Formula & Symmetry & Method & Remark & Result \\
\hline
Ca$_{2}$Ge$_{4}$O$_{9}$F$_{2}$ & C2/m, no. 12 & ML-DFT (r2SCAN) & without LO-TO splitting & maximum zone-center phonon frequency (no LO-TO splitting) 849 1/cm \\
LaHfSbO$_{5}$ & Cm, no. 8 & ML-DFT (r2SCAN) & - & bulk modulus 98 GPa \\
In$_{x}$Al$_{1-x}$P (x = 0.75)/AlSb on a (110) GaAs substrate & - & ML-HSE06 + SOC & this method failed a lab check & conduction band lineup (AlSb measured from In$_{0.75}$Al$_{0.25}$P) -0.26 eV \\
Fm-3m ThP(100) contact on Ibam Na$_{3}$AgO$_{2}$(110) & - & ML-r2SCAN+rVV10 with HSE06 band edges & this method failed a lab check & n-type barrier height 0.24 eV \\